However they are worded, all statements below give machine-learned estimates of the named method's results, not calculations or measurements. Some random noise has been added.

ML-predicted hybrid DFT (HSE06) predicts the E_b for neutral defects (positive if bound) for a lanthanum–scandium defect pair (La_Zn–Sc_i) in zinc-blende ZnSe (F-43m, #216) to be about 0.07 eV.
Next is the V_Hf–Ag_Hf complex in zircon-type HfSiO₄, where ML-predicted hybrid DFT (HSE06) puts the E_bind for neutral pair from neutral constituents (> 0 is attractive) at 1.4 eV.
When a defect pair of silver in an interstitial position and bromine substituting for oxygen in bixbyite In2O3 (No. 206) is treated with ML-predicted hybrid DFT (HSE06), the pairing energy for neutral pair from neutral constituents (positive = bound) is -0.3 eV.
Going by ML-predicted hybrid DFT (HSE06), the pairing energy (neutral defects, positive means attraction) for As(Ge)–C(O) in α-quartz GeO2 (P3_121) should be about 3.0 eV.
With exchange and correlation described by ML-predicted hybrid DFT (HSE06), the pair binding energy for neutral pair from neutral constituents (> 0 is attractive) for a bismuth–copper defect pair (Bi_As–Cu_i) in zinc-blende GaAs (F-43m) is -0.1 eV.
For a chromium interstitial defect next to a palladium interstitial defect in theta-Al2O3, ML-predicted hybrid DFT (HSE06) gives the binding energy (positive if they attract) (between neutral defects) as 1.5 eV.
With exchange and correlation described by ML-predicted hybrid DFT (HSE06), the E$_{bind}$ (neutral pair from neutral constituents, positive means attraction) for a Sn–F defect pair ($\mathrm{Sn_{Zn}}$–$\mathrm{F_{i}}$) in cubic SeZn is about 2.6 eV.
Based on ML-predicted hybrid DFT (HSE06), the binding energy (positive if they attract) (between neutral defects) for the molybdenum–bismuth complex (Mo<sub>Sr</sub>–Bi<sub>O</sub>) in tetragonal STO (I4/mcm, no. 140) is estimated at 5.8 eV.
When the (Ti<sub>i</sub> + Cr<sub>i</sub>) complex in rutile (TiO<sub>2</sub>) is treated with ML-predicted hybrid DFT (HSE06), the binding energy (positive if they attract) (between neutral defects) is -0.4 eV.
For the binding energy (> 0 is attractive) for neutral pair from neutral constituents of a Sc interstitial defect paired with interstitial F in cubic calcium fluoride, ML-predicted hybrid DFT (HSE06) yields 7.05 eV.
Our ML-predicted hybrid DFT (HSE06) estimate of the pair dissociation energy (energy needed to split the neutral pair into isolated neutral defects) for a vacancy left by a missing W atom directly beside silicon on the S sublattice in WS2 monolayer is about 2.0 eV.
What does ML-predicted hybrid DFT (HSE06) give for the complex binding energy for neutral pair from neutral constituents (positive if bound) of the (Ni_i + Li_i) complex in wurtzite GaN (P6_3mc)? 1.4 eV.
At the ML-predicted hybrid DFT (HSE06) level, the binding energy E_b (neutral defects, positive means attraction) for the lanthanum–arsenic complex (La_W–As_W) in 2H-WSe2 is 1.0 eV.
